Formula & Space group & System & Theory & Remark & Result \\
\hline
Ti2MoC2 & C2/m & - & ML-r2SCAN meta-GGA & - & formation energy from the elements -0.65 eV per atom \\
amorphous Ga56Zn32Zr12 oxide & - & - & ML-r2SCAN meta-GGA & a learned potential made the glass & static dielectric constant 13.3 \\
YAgTeSe & R-3m & (10-14) surface, from the bulk band edges & ML-r2SCAN+rVV10 & - & E_vac − E_VBM 5.22 eV \\
Rb2LiInP2 & R32 & - & ML-r2SCAN+rVV10 & - & electron effective mass m* 0.214 mₑ \\